Rough figures, taken from calculations and perturbed at random.

[approximate HSE06 with spin–orbit coupling] The valence band offset (Hg0.5625Mg0.4375Se relative to MgSe0.5Te0.5) for the HgMgSe (Hg fraction 0.5625)–MgSeTe (Te fraction 0.5) heterointerface, strained to GaSb (110) is about 0.0 eV.
Checked the approximate r2SCAN+rVV10 with HSE06 band edges conduction band offset (Bi2SiO5 relative to PtP2) for Bi2SiO5(100) on a PtP2(110) substrate and got 0.21 eV.
Within the approximate r2SCAN+rVV10 approximation, the interfacial work of separation for an AcH2(111)/CaAgAs(10-10) stack (remark: this method failed a lab check: work of separation) takes the value 2.11 J m⁻².
The approximate r²SCAN number for the maximum E_saddle among steps that move the dopant of vacancy-assisted diffusion of substitutional phosphorus on germanium sites in Ge (doubly negative, unpaired electrons: 1) (remark: At the lowest form or the saddle a carrier is only weakly bound, and spreads over much of the supercell) is 0.83 eV.
With exchange and correlation described by approximate r²SCAN, the impurity energy at the interface relative to the Si interior for Na as an interstitial at the interface of Si0.75Ge0.25 on Si(110) (1.19×10¹⁴ per cm²) (remark: the alloy is an ordered stand-in) is about -0.18 eV.
For B for Ge in plane 1 (site 5, with 4 Ti and 2 Ge as neighbours) at a contact of amorphous Ti0.50(Si,Ge)0.50 on Si0.5Ge0.5, wide sample 9, the segregation energy relative to the bulk expected from approximate HSE06 with spin–orbit coupling is about 0.20 eV.
Density functional theory with approximate HSE puts the charge-state transition level (+/3+) under the CBM for Sn on Ga's site next to a vacancy of O in InGaZnO4 (P2/m, an ordered alloy) at about 2.36 eV.
Modelling the (V_Ga–Mg_Ga) defect complex in β-Ga2O3 (No. 12) (remark: Mg_Ga–v_Ga(0) can rearrange into a lower defect; Mg_Ga–v_Ga can rearrange into a lower defect; v_Ga can rearrange into a lower defect) with approximate HSE, one finds that the binding energy Eb (isolated defects minus complex) for neutral pair from neutral constituents is 0.3 eV.
The metastable charge-state transition level (2+/3+) under the CBM that approximate HSE assigns to the N_O defect in zircon-type ZrSiO4 is 5.52 eV.
In the approximate r²SCAN description of interstitial tin (Sn_i) diffusion in rhombohedral YOF (net charge 0) (remark: The r2SCAN search in the smaller supercell gave a path whose top lies 0.5 eV above this path's highest saddle in that same cell; In r2SCAN another form that isn't compact lies up to 0.6 eV below the one that the barrier counts from; In r2SCAN the search met a form with two or more host atoms on other elements' sites, 2.4 eV under the path's top; The lowest form's or the saddle's largest moves, in the smaller cell and then in HSE06, add up to over 0.8 Å, so HSE06's value is less sure), the 2D migration barrier in the (0 0 1) plane is 0.77 eV.
The conduction band offset (SnS relative to In2Se3-oct) for the 2D heterostructure SnS/In2Se3-oct (remark: unreliable, as it has next to no gap), according to approximate r2SCAN+rVV10 with HSE06 band edges, is about 1.96 eV.
As for a Σ9(114) grain boundary in Cu, second form, with S in hole 2, the segregation energy per defect with approximate r²SCAN comes out at -0.32 eV.
For the lowest energy found relative to the nearest-neighbour configuration for defects 4.57 Å apart in charge state 0 for the (Li_Zn–Cl_O) defect complex in ZnO (zinc oxide), the approximate r²SCAN value is about 0.42 eV.
Checked the approximate r²SCAN rigid work of separation for a Pd3Ta/a-Al2O3 gate stack (remark: a learned potential made the glass) and got about 1.59 J m⁻².
